Surrogate-model predictions.

ML-r²SCAN run on Cd1 O12 Zn11 (P-3m1, trigonal), temperature: 300 finished: direction-averaged phonon thermal conductivity of the isotopically pure crystal at room temperature from the Boltzmann transport equation with r2SCAN = 10 W/m·K
ML-r²SCAN run on Cs1 S1 Sc1 Se1 (R3m, rhombohedral), temperature: 300 K finished: isotope-pure lattice thermal conductivity (LTC) = 3.0 W/m·K